Machine-learning estimates for real and hypothetical materials (not calculations).

With ML-RPBE, we obtain for the (101) surface plane of zirconium carbide (Zr4C3) (space group I41/acd, #142) a RPBE adsorption energy of O of -3.10 eV.
Calculations on the (211) surface of GdAlO3 (space group Imma) with ML-r2SCAN yield an E_ads(H) from r2SCAN of 0.68 eV.
Calculations on the (112) surface of Sc2Fe3Pt3 (space group Pmmm) with an ML model of the study of adsorption in HSE06 (starting from r2SCAN's structures) yield a DFT-HSE06 adsorption energy of atomic sulfur of -2.55 eV.
With ML-RPBE, we obtain for the (10-11) surface plane of CaPd2Al intermetallic (space group P63/mmc, #194) a RPBE adsorption energy of O of -1.23 eV.